Estimated by a model fitted to DFT

crystal & space group & case & method & remark & result \\
\hline
cubic BAs & F-43m & Zn-for-B substitution complexed with the H interstitial & surrogate HSE06 & - & association energy (isolated defects minus complex) for neutral pair from neutral constituents 1.8 eV \\
cassiterite (SnO2) & - & C-for-O substitution complexed with a C-for-Sn substitution & ML-estimated HSE06 & - & association energy (isolated defects minus complex) for C_O^{0} + C_Sn^{0} -> (C_O–C_Sn)^{0} 3.21 eV \\
ZnO (zinc oxide) & - & La-for-Zn substitution complexed with the H interstitial & surrogate HSE06 & - & association energy (isolated defects minus complex) for La_Zn^{+1} + H_i^{+1} + 2 e⁻ -> (La_Zn–H_i)^{0} -0.22 eV \\
CuAu-I ordered InGaAs2 & - & Mg-for-Ga substitution complexed with the Na interstitial, an ordered alloy & surrogate HSE06 & - & association energy (isolated defects minus complex) for EF at midgap 0.37 eV \\
InGaZnO4 & P2/m & Sc on In's site next to interstitial H, an ordered alloy & ML-estimated HSE06 & - & association energy (isolated defects minus complex) for EF at the CBM 0.19 eV \\
β-Si3N4 & - & As-for-N substitution complexed with a Si vacancy & ML-HSE06 & - & association energy (isolated defects minus complex) for As_N^{0} + V_Si^{-4} -> (As_N–V_Si)^{-4} 1.88 eV \\
bixbyite In2O3 & - & Ge-for-In substitution complexed with an I-for-O substitution & surrogate HSE06 & shallow levels aren't counted & (+4/+2) charge transition level above the VBM 0.28 eV \\
GaN (gallium nitride) & - & Be interstitial complexed with the Cu interstitial & ML-predicted HSE06 & - & association energy (isolated defects minus complex) for Be_i^{+2} + Cu_i^{-1} -> (Be_i–Cu_i)^{+1} 1.92 eV \\
AlN (aluminum nitride) & - & Ga-for-N substitution complexed with the Cr interstitial & estimated HSE06 & shallow levels aren't counted & (+2/+1) charge transition level above the VBM 2.14 eV \\
4H-SiC & P63mc & Pd on C's site next to Ti on C's site & estimated HSE06 & - & association energy (isolated defects minus complex) for Pd_C^{+1} + Ti_C^{+1} -> (Pd_C–Ti_C)^{+2} 0.8 eV \\
MgO (magnesium oxide) & - & P-for-O substitution complexed with the C interstitial & ML-predicted HSE06 & - & association energy (isolated defects minus complex) for P_O^{-1} + C_i^{-2} -> (P_O–C_i)^{-3} -0.17 eV \\
HfZrO4 (hafnium zirconium oxide) & Pc & S-for-O substitution complexed with the H interstitial, an ordered alloy & estimated HSE06 & - & association energy (isolated defects minus complex) for S_O^{-2} + H_i^{-1} -> (S_O–H_i)^{-3} 0.52 eV \\